ML-r2SCAN+rVV10 predicts that a film of rock-salt MgO (100) on bcc Ra (110) (remark: this method failed a lab check) has a work of separation of 0.39 J/m².
ML-r2SCAN with HSE06's shift gives amorphous B70Y25Al5 oxide (remark: a learned potential made the glass; this method failed a lab check) a predicted Tauc gap of 6.77 eV.